Properties predicted by machine learning for materials that may not exist (not first-principles results).

Within ML-r²SCAN, Ca₆BiCo(BO₃)₆ (space group R3̄, no. 148) (at 300 K) is found to have an isochoric heat capacity per unit volume of 2.48 MJ/(m³ K).

Within ML-r²SCAN, double perovskite Sr₂CdTeO₆ (at 300 K) is found to have an isochoric heat capacity per unit volume of 2.44 MJ/(m³ K).

SrZn₂(AsO₄)₂ (space group R3̄, no. 148) (at 300 K) was studied in ML-r²SCAN, where its isochoric heat capacity per unit volume equals 2.51 MJ/(m³ K).

MnSn(AsO₄)₂ (space group P2₁/m, no. 11) (at 300 K) was studied in ML-r2SCAN+U, where its isochoric heat capacity per unit volume equals 2.32 MJ/(m³ K).

NiSb₂GeO₆ (space group Cmc2₁, no. 36) (at 300 K) was studied in ML-r²SCAN, where its isochoric heat capacity per unit volume equals 2.32 MJ/(m³ K).

Mn₃PSe₃Sn (space group Cm, no. 8) (at 300 K) was studied in ML-r²SCAN, where its isochoric heat capacity per unit volume equals 1.65 MJ/(m³ K).

SrTeF (space group Cmce, no. 64) (at 300 K) was studied in ML-r²SCAN, where its isochoric heat capacity per unit volume equals 1.56 MJ/(m³ K).

USb₂Te₆ (space group P4₂/m, no. 84) (at 300 K) was studied in ML-r2SCAN+rVV10, where its isochoric heat capacity per unit volume equals 1.18 MJ/(m³ K).

Within ML-r2SCAN+rVV10, MgGaAlSe₄ (space group I4̄, no. 82) (at 300 K) is found to have an isochoric heat capacity per unit volume of 1.52 MJ/(m³ K).

NaLiO (space group P3̄m1, no. 164) (at 300 K) was studied in ML-r²SCAN, where its isochoric heat capacity per unit volume equals 3.02 MJ/(m³ K).

In₃AsSe₃ (space group Cm, no. 8) (at 300 K) was studied in ML-r2SCAN+rVV10, where its isochoric heat capacity per unit volume equals 1.36 MJ/(m³ K).

In₆WSe₁₂ (space group R3̄, no. 148) (at 300 K) was studied in ML-r²SCAN, where its isochoric heat capacity per unit volume equals 1.52 MJ/(m³ K).